Task: estimate the ML-HSE06 result for InGePt2S2 [Pmm2].
Answer: predicted energy band gap 0.0 eV

Task: estimate the ML-HSE06 result for Ba2ZnMgNi2F14 [P-1].
Answer: predicted energy band gap 2.8 eV

Task: estimate the ML-HSE06 result for Fr3MoF6 [Fm-3m].
Answer: predicted energy band gap 3.2 eV

Task: estimate the ML-HSE06 result for Mg4Cu2F9 [C2/c].
Answer: predicted energy band gap 0.2 eV

Task: estimate the ML-HSE06 result for Rb5CuP2 [R-3m].
Answer: predicted energy band gap 1.3 eV

Task: estimate the ML-HSE06 result for Li3Zn4InAl2Si10S10 [C2/m].
Answer: predicted energy band gap 1.0 eV

Q: What does ML-DD-RSH-CAM with spin-orbit coupling give for ZnZrN2 [Pna21]?
A: The predicted energy band gap is 4.1 eV.

Task: estimate the ML-G0W0 with spin-orbit coupling result for ZrSnSe3 [Pnma].
Answer: predicted energy band gap 1.3 eV

Q: What does ML-HSE06 give for CuMgGaSe3 [Cm]?
A: The predicted energy band gap is 1.3 eV.

Task: estimate the ML-HSE06 result for Co2(OH)3Cl [Pmmn].
Answer: predicted energy band gap 4.5 eV

Q: What does ML-HSE06 give for Ba3ScGa2O8 [C2/m]?
A: The predicted energy band gap is 2.3 eV.

Task: estimate the ML-GW (G₀W₀@HSE06) result for Bi2MnSe4 [P4/ncc].
Answer: predicted energy band gap 1.5 eV

Task: estimate the ML-HSE06 result for Li3Sc2(AsO4)3 [P-1].
Answer: predicted energy band gap 6.2 eV

Q: What does ML-HSE06 give for BaHgSnS4 [Pnn2]?
A: The predicted energy band gap is 2.8 eV.

Task: estimate the ML-HSE06 result for BaGa2Se3S [Ama2].
Answer: predicted energy band gap 3.1 eV

Task: estimate the ML-HSE06 result for Rb2Na4Nb6As6S33 [Imm2].
Answer: predicted energy band gap 2.4 eV

Q: What does ML-HSE06 give for Sn2Ge2Sb5 [P3m1]?
A: The predicted energy band gap is 0.0 eV.

Q: What does ML-DD-r²SCANH give for La2Ti3O9 [P63/m]?
A: The predicted energy band gap is 6.0 eV.

Task: estimate the ML-HSE06 result for Ti6Nb2SnTe2Se17 [R-3m].
Answer: predicted energy band gap 0.0 eV

Q: What does ML-HSE06+D3 give for LiSrCl3 [Cmc21]?
A: The predicted energy band gap is 6.8 eV.

Task: estimate the ML-HSE06 result for LiHPdS3 [Imm2].
Answer: predicted energy band gap 1.5 eV

Task: estimate the ML-HSE06 result for BaCaZr8(PO4)12 [P-1].
Answer: predicted energy band gap 6.3 eV

Task: estimate the ML-HSE06 result for BaSiSeS2 [Pnma].
Answer: predicted energy band gap 3.3 eV

Q: What does ML-HSE06 give for CsTlZn3O4 [Cm]?
A: The predicted energy band gap is 3.1 eV.